Estimates, from a fitted model

Table. ML-estimated fundamental gap [eV].
Bi2P3Se0.36S8.64 | 1.81
BeSiAs1.8P0.2 | 1.70
CuGa0.86In0.14S2 | 2.27
BeS0.1O0.9 | 7.41
Sr3YbPrSeS5 | 2.27
Tl4ZnI6 (P4/mnc) | 2.95
K3MoO4Cl | 4.65
Ag2Se4SnSr | 1.23